Machine-learning estimates, not calculations

* hexagonal Ti₂GaC(0001) grown on orthorhombic potassium peroxide (111): ML-predicted r2SCAN+rVV10 (remark: this method failed a lab check: work of separation) work of separation 0.48 J/m^2